Learned estimates of DFT results for possibly hypothetical materials (not calculations)

With ML-DFT (r2SCAN), we obtain for Zn3Au4Pd in I4/mmm a plasma energy of 7.2 eV. With ML-DFT (r2SCAN), we obtain for Sc2SiS in P3_1 a plasma energy of 1.7 eV. Calculations on Ga3ZnMg12 in P4/mmm with ML-DFT (r2SCAN) yield a plasma energy of 7.1 eV. Calculations on Ir6Ni3Cu3Ca2Sr3 in I4/mmm with ML-DFT (r2SCAN) yield a plasma energy of 2.7 eV. With ML-DFT (r2SCAN), we obtain for Sn5Ga3 in Cmmm a plasma energy of 9.2 eV. Calculations on Cu2Ge2As3P in C2 with ML-DFT (r2SCAN) yield a plasma energy of 4.0 eV. With ML-DFT (r2SCAN), we obtain for Sn2PtLa in Cmcm a plasma energy of 3.9 eV. With ML-DFT (r2SCAN), we obtain for AlCo2B2 in C2/m a plasma energy of 3.1 eV.